Estimates for ideal, clean interfaces

Formula  Method  Remark  Interface separation energy [J m⁻²]
cubic gallium phosphide (110) with a cubic yttrium oxide (110) overlayer  surrogate r²SCAN+rVV10  -  1.45
tetragonal magnesium hydride (110) with a hexagonal ruthenium(10-10) overlayer  surrogate r²SCAN+rVV10  this method failed a lab check: work of separation  2.7
cubic nickel monoaluminide (111) with a fcc platinum(111) overlayer  surrogate r²SCAN+rVV10  -  4.32
bcc molybdenum(110) with a hexagonal Sc5Ge3(10-11) overlayer  surrogate r²SCAN+rVV10  -  3.16